# Machine-learning estimates for possibly hypothetical materials (not calculations)

1. Si13As14Se73 glass: ML-r²SCAN+D3 (remark: a learned potential made the glass) formation energy -0.1 eV/atom
2. GaAs1−xSbx (x = 0.75)/Hg0.1875Zn0.8125Se0.625Te0.375 grown on InP(110): ML-HSE06 + spin-orbit coupling (remark: this method failed a lab check) electron barrier from the first layer into the second -0.3 eV
3. LaOsYb3 intermetallic [I4mm, tetragonal], (100) surface plane: ML-PBEsol surface energy 0.8 J/m2
4. 4H-SiC covered by Zr0.8Ti0.2O1.9: ML-r²SCAN with hybrid band edges (remark: a learned potential made the glass; this method failed a lab check) electron barrier 0.0 eV
5. Li4Nb5Rh3N2O16 [P21, monoclinic]: ML-r²SCAN electronic permittivity 6.6
6. KGe2Te2 [P-3m1, trigonal], (01-11) surface plane: ML-RPBE adsorption energy of H by RPBE 0.0 eV
7. tantalum aluminum oxide (Ta6Al2O) [Fm-3m, cubic]: ML-r²SCAN bulk modulus 200 GPa
8. Ge/CdxMg1−xS (x = 0.3125) grown on Ge(110): ML-HSE06 + spin-orbit coupling (remark: this method failed a lab check) hole barrier from the first layer into the second 2.5 eV
9. scandium nickel germanide (Sc3Ni4Ge2) [P-62m, hexagonal], (10-10) surface plane: ML-r²SCAN surface energy 1.7 J/m2
10. Dy4Zr2In2Au7 intermetallic [I4/mmm, tetragonal]: ML-r²SCAN formation energy -0.8 eV/atom
11. BiSe2(10-1) (C2/m)/CdGeAs2(100) (I-42d): ML-r²SCAN+rVV10 (remark: this method failed a lab check) work of separation 0.8 J/m²
12. F-43m AlAs(110) on Pnma GeSe(001): ML-r²SCAN+rVV10 (remark: this method failed a lab check) work of separation 0.6 J/m²
13. Zr3VTe12O32 [P1, triclinic]: ML-HSE06 predicted band gap 3.1 eV
14. magnesium vanadium nitride (MgVN2) [R-3m, rhombohedral]: ML-PBEsol phonon-limited resistivity at 300 K 76 μΩ cm
15. BaV8O14 [Pbam], neutral O vacancy, O-rich: ML-r²SCAN formation energy 4.9 eV
16. MgMn2V2O8 [Amm2], at 300 K: ML-r²SCAN+U isotopically pure lattice thermal conductivity 3 W/(m K)
17. TiWC2 [R3m]: ML-r²SCAN, from the Fermi surface mean plasma frequency 1.3 eV
18. Zr4BN [P2/m, monoclinic], (001) surface plane: ML-r²SCAN work function 4.0 eV
19. MoO2(100) (P42/mnm) on an Ag2GeO3(010) (P212121) substrate: ML-r²SCAN+rVV10 with HSE06 band edges (remark: this method failed a lab check) electron barrier 0.0 eV
20. TbSm2TaCu2S6 [P-1, triclinic]: ML-r²SCAN electronic permittivity 10
21. amorphous Zr47Si39Ca14 oxynitride with 44% N: ML-r²SCAN+rVV10 (remark: a learned potential made the glass) Young's modulus 129 GPa
22. (TiO2)0.773(Al2O3)0.227 glass: ML-r²SCAN+rVV10 (remark: a learned potential made the glass) density 3.7 g/cm³
23. Na2AsRhSeS [C2/c, monoclinic]: ML-r²SCAN hole mass 1.1 m_e
24. lutetium gold selenide (Lu7Au2Se2) [Imm2, orthorhombic]: ML-r²SCAN plasma frequency 2.3 eV